Approximate values from a learned model for real and hypothetical materials

| Crystal | Symmetry | Case | Functional | Remark | Result |
|---|---|---|---|---|---|
| Nb$_3$V/ZrO$_2$ interface | - | - | ML-r2SCAN | a learned potential made the glass; this method failed a lab check | EWF 3.89 eV |
| amorphous Mn97Zr3 oxide | - | - | ML-r2SCAN with HSE06's shift | a learned potential made the glass; this method failed a lab check | predicted Tauc bandgap E$_g$ 3.58 eV |
| Rh$_3$Zn$_7$ | C2/m, no. 12 | - | ML-r2SCAN | - | direction-averaged coefficient of linear thermal expansion (CLTE) at room temperature 13.4 ×10⁻⁶ K⁻¹ |
| KBiW2O8 | I4/mmm | - | ML-r2SCAN | - | ε$_∞$ 4.51 |
| GaAs/Hf$_x$Si$_{1-x}$O$_2$ (x = 0.7) interface | - | - | ML-r2SCAN with hybrid band edges | a learned potential made the glass; this method failed a lab check | band offset CBM(Hf$_{0.7}$Si$_{0.3}$O$_2$) − CBM(GaAs) 2.51 eV |
| Y(0001) on ZrO2(100) (polar orthorhombic hafnia structure) | - | - | ML-r2SCAN+rVV10 with HSE06 band edges | - | φ$_{Bn}$ 0.98 eV |
| C8H5N5 | P-1 | N on C's site | ML-HSE06 | further charges may be stable | (0/-1) CTL above the VBM 2.27 eV |
| a-WO$_3$-Nb$_2$O$_5$ (33.3 mol% Nb$_2$O$_5$, balance WO$_3$) | - | - | ML-r2SCAN+rVV10 | a learned potential made the glass | Young's modulus (Y) 42.4 GPa |